Calculated results with some random noise added

low quartz (silica), germanium dopant on a silicon site paired with a magnesium dopant on a silicon site / approximate HSE06 (remark: the host may rearrange around Mg_Si(0)) / association energy for neutral defects (energy cost of separating the pair): 0.64 eV
quartz-type germanium dioxide, aluminum dopant on a germanium site paired with a hafnium dopant on a germanium site / approximate HSE06 / association energy for (Al_Ge–Hf_Ge)[0] formed from Al_Ge[0] + Hf_Ge[0] (energy cost of separating the pair): -0.01 eV
zinc oxide, indium dopant on a zinc site paired with an oxygen vacancy / approximate HSE06 / (3+/+) defect level above the top of the valence band: 0.7 eV
Nb [Im-3m], Ge migration by the vacancy mechanism, bcc, on Nb's site, paired with a vacancy of Nb / approximate r2SCAN / migration energy (Em) for three-dimensional transport: 0.87 eV
bixbyite scandium oxide [#206], Pt_i diffusion, q = 0 / approximate HSE06 / migration energy (Em) for three-dimensional transport: 0.68 eV
beta-Ga2O3 [C2/m], Zr on Ga's site next to a vacancy of Ga / approximate HSE06 (remark: Zr_Ga–v_Ga can rearrange into a lower defect; v_Ga can rearrange into a lower defect) / association energy for neutral defects (energy cost of separating the pair): 3.68 eV
4H-silicon carbide, germanium dopant on a silicon site paired with an interstitial oxygen atom / approximate HSE06 (remark: at or just beyond a band edge in HSE06) / (2+/+) defect level above the top of the valence band: -0.21 eV
aluminum nitride, germanium dopant on an aluminum site paired with a silicon dopant on an aluminum site / approximate HSE06 / association energy for neutral defects (energy cost of separating the pair): 2.27 eV
indium phosphide, phosphorus antisite on the indium site paired with a sulfur dopant on a phosphorus site / approximate HSE06 / association energy for (P_In–S_P)[+] formed from P_In[0] + S_P[+] (energy cost of separating the pair): 0.92 eV
zircon (ZrSiO4), phosphorus dopant on a silicon site paired with an oxygen vacancy / approximate HSE06 / association energy for (P_Si–V_O)[3+] formed from P_Si[+] + V_O[2+] (energy cost of separating the pair): -0.75 eV
rhombohedral lanthanum aluminate, fluorine dopant on an oxygen site paired with an interstitial hydrogen atom / approximate HSE06 / association energy for neutral defects (energy cost of separating the pair): 3.35 eV
zincblende boron nitride, silicon dopant on a boron site paired with an interstitial hydrogen atom / approximate HSE06 / association energy for (Si_B–H_i)[2+] formed from Si_B[+] + H_i[+] (energy cost of separating the pair): -0.54 eV
ZrO2 [P42/nmc], Na migration by the interstitial mechanism, tetragonal, charge +1 / approximate r2SCAN (remark: With this defect the whole of the smaller supercell can distort from the tetragonal structure, and fall in r2SCAN by 0.2 eV; The lowest form's or the saddle's largest moves, in the smaller cell and then in HSE06, add up to over 0.8 Å, so HSE06's value is less sure) / migration energy (Em) for three-dimensional transport: 3.14 eV
zincblende zinc sulfide [#216], sulfur vacancy / approximate HSE06 / (0/-) defect level below the bottom of the conduction band: 0.25 eV
m-hafnium oxide, aluminum dopant on a hafnium site paired with a tin dopant on a hafnium site / approximate HSE06 / (0/-) defect level above the top of the valence band: 0.93 eV
IGZO [#10], aluminum dopant on a zinc site paired with a tin dopant on a gallium site, an ordered alloy / approximate HSE06 / association energy for Fermi energy at the valence band edge (energy cost of separating the pair): -0.38 eV
beta-silicon nitride, silicon antisite on the nitrogen site paired with an interstitial hydrogen atom / approximate HSE06 / association energy for neutral defects (energy cost of separating the pair): 3.25 eV
zinc-blende ZnSe [F-43m], In on Zn's site next to a vacancy of Zn / approximate HSE06 (remark: the host may rearrange around In_Zn–v_Zn(+1)) / association energy for (In_Zn–V_Zn)[+] formed from In_Zn[+] + V_Zn[0] (energy cost of separating the pair): 0.22 eV
orthorhombic yttrium fluoride [#62], As_i diffusion, q = -1 / approximate HSE06 / migration energy (Em) for three-dimensional transport: 0.79 eV
rutile tin dioxide, tantalum dopant on a tin site paired with an oxygen vacancy / approximate HSE06 / association energy for neutral defects (energy cost of separating the pair): -0.41 eV
germanium, phosphorus-vacancy complex / approximate HSE06 / association energy for (P_Ge–V_Ge)[0] formed from P_Ge[+] + V_Ge[-] (energy cost of separating the pair): 0.9 eV
α-alumina, gallium dopant on an aluminum site paired with a nitrogen dopant on an oxygen site / approximate HSE06 / (3+/2+) defect level above the top of the valence band: 0.9 eV
ordered Hf0.5Zr0.5O2 [#7], carbon dopant on an oxygen site paired with a gallium dopant on a hafnium site, an ordered alloy / approximate HSE06 / (3+/+) defect level below the bottom of the conduction band: 2.44 eV
bixbyite indium oxide, magnesium dopant on an indium site paired with a molybdenum dopant on an indium site / approximate HSE06 (remark: the host may rearrange around Mg_In(+1)) / association energy for Fermi level at the host's own trapped hole's level (energy cost of separating the pair): 0.25 eV